Machine-learning estimates, not calculations

## ZrSiO4 (I41/amd), Fe_Zr-Ga_Si pair
ML-predicted HSE06 results
binding energy of the -1 complex: 0.28 eV

## zinc-blende InP (F-43m), magnesium replacing an indium atom beside gallium replacing a phosphorus atom
surrogate HSE06 results
pair binding energy at total charge +3: 1.7 eV

## β-Ga2O3, nearest-neighbour configuration of substitutional Ge on the Ga site and C at a site normally held by Ga
ML-predicted HSE06 results
E_B (neutral): 0.46 eV

## Hf0.5Zr0.5O2 in hafnia's polar orthorhombic form, with Hf and Zr in alternate (001) planes, single La atom replacing Hf next to the W-on-Zr substitution
surrogate HSE06 results
binding energy (positive if they attract) (La_Hf(0) + W_Zr(+2) → La_Hf–W_Zr(+2)): 0.3 eV

## monoclinic ZrO2, Ta on Zr's site next to Te on O's site
surrogate HSE06 results
binding energy, neutral complex from neutral partners: 0.46 eV

## 4H-SiC, Sn on Si's site next to interstitial Li
estimated HSE06 results
binding energy (attraction positive) for Sn_Si(0) + Li_i(+1) → Sn_Si–Li_i(+1): 0.17 eV

## diamond-cubic Ge (Fd-3m), complex of N in place of one Ge atom and a Li interstitial
ML-predicted HSE06 results
binding energy (positive if they attract) (Fermi level at mid-gap): 0.98 eV

## β-Si3N4, vacancy on the Si sublattice and one Ga atom in place of a host N atom side by side
ML-HSE06 results
complex binding energy for total charge 0: 7.3 eV

## ceria (CeO2) (Fm-3m), complex of a single H interstitial and the Co_i defect at nearest-neighbour separation
ML-HSE06 results
neutral complex dissociation energy: 0.53 eV

## HfSiO4 (I41/amd), Sn_Hf substitutional defect in the first coordination shell of F occupying one O site
ML-HSE06 results
binding energy (positive if they attract) (F_O(+1) + Sn_Hf(-2) → F_O–Sn_Hf(-1)): 1.75 eV

## 2H-AlN, Li on Al's site next to interstitial Cr
ML-HSE06 results
binding energy of the pair in charge state -1: 2.05 eV

## crystalline InGaZnO4, with Ga and Zn ordered in rows, Fe substituting for Ga immediately neighbouring Mg on the Ga sublattice
surrogate HSE06 results
binding energy of the pair in charge state +1: 0.51 eV